A fitted model's guesses for possibly hypothetical materials

We ran ML-r2SCAN with HSE06 band edges on O_Pb in Pb5O6 [R3c, no. 161] (remark: further charges may be stable) and found that its charge-state transition level (0/-) referenced to the VBM is 1.2 eV.
We ran ML-HSE06 on Sb_Te in ordered Ba0.5Ca0.5Te2 [P4/nbm, no. 125] (remark: further charges may be stable) and found that its charge-state transition level (0/-) referenced to the VBM is 0.0 eV.
We ran ML-r2SCAN+rVV10 with HSE06 band edges on Co_Mg in BaMg2P2 [P-3m1, no. 164] (remark: further charges may be stable) and found that its charge-state transition level (0/-) referenced to the VBM is 1.4 eV.
We ran ML-HSE06 on As_Se in sodium selenide [Fm-3m, no. 225] (remark: further charges may be stable) and found that its charge-state transition level (0/-) referenced to the VBM is 1.9 eV.
When Bi vacancy in BiSb3Te6 [R-3m] is calculated with ML-r2SCAN+rVV10 with HSE06 band edges (remark: further charges may be stable), the charge-state transition level (0/-) referenced to the VBM is 0.0 eV.
We ran ML-r2SCAN with HSE06 band edges on C on N's site in GaAl2N3 [Cc] (remark: further charges may be stable) and found that its charge-state transition level (0/-) referenced to the VBM is 1.7 eV.
We ran ML-HSE06 on Be vacancy in BeSbAs [P41212] (remark: further charges may be stable) and found that its charge-state transition level (0/-) referenced to the VBM is 0.2 eV.
When Zr vacancy in FeZrTe [F-43m] is calculated with ML-HSE06 (remark: further charges may be stable), the charge-state transition level (0/-) referenced to the VBM is 0.7 eV.
We ran ML-r2SCAN with HSE06 band edges on N_i in ordered Al0.875In0.125N [Cm, no. 8] (remark: further charges may be stable) and found that its charge-state transition level (0/-) referenced to the VBM is 2.7 eV.
When N_S in zirconium trisulfide [Cmcm, no. 63] is calculated with ML-HSE06 (remark: further charges may be stable), the charge-state transition level (0/-) referenced to the VBM is 1.1 eV.
We ran ML-r2SCAN with HSE06 band edges on Pb_H in H22C13Se13Br3N3O14 [C2/c, no. 15] (remark: further charges may be stable) and found that its charge-state transition level (0/-) referenced to the VBM is 1.5 eV.
We ran ML-r2SCAN with HSE06 band edges on Eu_La in orthorhombic lanthanum rhodate (remark: further charges may be stable) and found that its charge-state transition level (0/-) referenced to the VBM is 1.7 eV.
We ran ML-DD-RSH-CAM on Sb on Pr's site in Pr3SbSe3 [I4132] (remark: further charges may be stable; 4f levels left out) and found that its charge-state transition level (0/-) referenced to the VBM is 1.0 eV.
We ran ML-r2SCAN with HSE06 band edges on Li on Sr's site in Sr2In2O5 [C2/m] (remark: further charges may be stable) and found that its charge-state transition level (0/-) referenced to the VBM is 1.0 eV.
We ran ML-r2SCAN with HSE06 band edges on Ni_Sn in Ga4SnS7 [Pc, no. 7] (remark: further charges may be stable) and found that its charge-state transition level (0/-) referenced to the VBM is 1.9 eV.
We ran ML-r2SCAN with HSE06 band edges on K on Ti's site in KLiTiS3 [Pmn21] (remark: further charges may be stable) and found that its charge-state transition level (0/-) referenced to the VBM is 0.9 eV.
When As_Se in gallium selenide [P6_3/mmc, no. 194] is calculated with ML-r2SCAN+rVV10 with HSE06 band edges (remark: further charges may be stable), the charge-state transition level (0/-) referenced to the VBM is 0.1 eV.
We ran ML-r2SCAN with HSE06 band edges on Se_K in KB3Se5 [Pna2_1, no. 33] (remark: further charges may be stable) and found that its charge-state transition level (0/-) referenced to the VBM is 1.1 eV.
When V_H in Rb3PtH5 [P4/mbm, no. 127] is calculated with ML-HSE06 (remark: further charges may be stable), the charge-state transition level (0/-) referenced to the VBM is 3.6 eV.
When C_N in Ba3SbN [P6_3/mmc, no. 194] is calculated with ML-r2SCAN+rVV10 with HSE06 band edges (remark: further charges may be stable), the charge-state transition level (0/-) referenced to the VBM is 0.8 eV.
When Cd vacancy in Cd6As4S9 [P1] is calculated with ML-HSE06 (remark: further charges may be stable), the charge-state transition level (0/-) referenced to the VBM is 0.5 eV.
When Mg_Al in ordered Sc0.125Al0.875N [Cm, no. 8] is calculated with ML-HSE06 (remark: further charges may be stable), the charge-state transition level (0/-) referenced to the VBM is 0.8 eV.
When Al_Sn in tin dioxide [P3_121, no. 152] is calculated with ML-PBE0 (remark: further charges may be stable), the charge-state transition level (0/-) referenced to the VBM is 1.9 eV.
When O_i in BaIn2O4 [P2_1/m, no. 11] is calculated with ML-r2SCAN with HSE06 band edges (remark: further charges may be stable), the charge-state transition level (0/-) referenced to the VBM is 2.4 eV.